* hexagonal GeMnMo6 [No. 187]: ML-r2SCAN ΔHf 0.0 eV per atom
* PbTe (100) on a hexagonal Si3N4 (10-10) substrate: ML-r²SCAN+rVV10 with HSE06 band edges valence band offset ΔEv (positive if lower in Si3N4) 1.6 eV
* hexagonal AsBa2CuRa2S3 [No. 194], (11-20) facet, from the bulk band edges: ML-HSE06 E_vac − E_VBM 2.7 eV
* rhombohedral BiGaO3 [No. 167]: ML-r2SCAN electronic part of the relative permittivity (εel) 6.2
* orthorhombic Ag2O20P4Si3Zn4 [No. 44]: ML-r²SCAN+U ΔHf -2.3 eV per atom
* hexagonal AgLaPd [No. 189], (21-31) facet: ML-r2SCAN workfunction 3.2 eV
* orthorhombic GaPt3 [No. 62], (001) facet: ML-r2SCAN surface energy γ 1.6 J/m²
* amorphous 64.2SiO2–23.5Ta2O5–12.3MgO (mol%): ML-HSE06 (remark: a learned potential made the glass) estimated bandgap energy with band tails included 5.0 eV
* monoclinic Cs2Cu4Se3 [No. 12], Va_{Cs} defect: ML-HSE06 (remark: further charges may be stable) (0/-) defect level above the top of the valence band 0.0 eV
* hexagonal CoLaO2 [No. 194]: ML-r2SCAN hole effective mass 3 m₀
* monoclinic AsFGeO4 [No. 12], (110) facet, from the bulk band edges: ML-r2SCAN E_vac − E_VBM 10.2 eV
* rhombohedral ordered Co2CuSe1.5S1.5 [No. 160]: ML-r²SCAN+rVV10 ΔHf -0.3 eV per atom
* tetragonal GeO2 (110) on an AgScO2 (01-12) substrate: ML-r²SCAN+rVV10 with HSE06 band edges valence band offset ΔEv (positive if lower in AgScO2) -1.8 eV
* K2CoSiO4 [Pca21]: ML-r²SCAN+U, with HSE06's ε∞ static dielectric constant 7
* amorphous Si63Zn28Al9 oxynitride with 50% N: ML-r²SCAN+rVV10 (remark: a learned potential made the glass) mass density 3.4 g cm⁻³
* monoclinic FeF2·2H2O [No. 12]: ML-r²SCAN+U and HSE06 electronic part of the relative permittivity (εel) 2.2
* amorphous Si0.56Ti0.44O1.381N0.413: ML-r2SCAN (remark: a learned potential made the glass) DC dielectric constant 11
* rhombohedral As4BaLaPt2Zn2 [No. 160]: ML-r2SCAN ΔHf -0.9 eV per atom
* monoclinic CaO2 (calcium dioxide) [No. 15], N_{O} defect: ML-r²SCAN with HSE06 band edges (remark: further charges may be stable) (0/-) defect level above the top of the valence band 2.9 eV
* orthorhombic Se2Ti9 [No. 55], neutral Va_{Ti} defect, Ti-rich: ML-r2SCAN defect formation energy 1.5 eV
* monoclinic Cl12GdNa6Y [No. 8]: ML-r²SCAN+rVV10 hole effective mass 5 m₀
* tetragonal BaKO6ScW [No. 129]: ML-r2SCAN modulus of rigidity 99 GPa
* monoclinic Cu2H2KO10Se2 [No. 12]: ML-HSE06 estimated E_gap 2.5 eV
* PdS2 (001) on an Ag2ZnSiS4 (010) substrate: ML-r²SCAN+rVV10 (remark: this method failed a lab check) work of interfacial separation 0.3 J/m²
* amorphous Ge17Se18Te65: an ML model of a learned potential mass density 5.2 g cm⁻³
* RhAsSe [P213]: ML-r2SCAN ΔHf -0.7 eV per atom
* crystalline HfN on amorphous ZrO2 with 4.5 O/nm² between them: ML-r2SCAN (remark: a learned potential made the glass) work of separation with slabs frozen at the interface geometry 5.5 J/m²
* amorphous Ge48S17Te35: ML-r²SCAN+rVV10 (remark: a learned potential made the glass) Young's modulus (Y) 30 GPa
* BaAg2SnSe4 [I-4]: ML-r²SCAN+rVV10 CBM effective mass 0.19 m₀
* orthorhombic Cu3OSr6 [No. 36]: ML-HSE06 estimated E_gap 0.0 eV
* amorphous Ni74Bi26 oxide: ML-r²SCAN+rVV10 (remark: a learned potential made the glass) mass density 7.2 g cm⁻³
* tetragonal AuGa4Y5 [No. 123]: ML-r2SCAN ωp 3.3 eV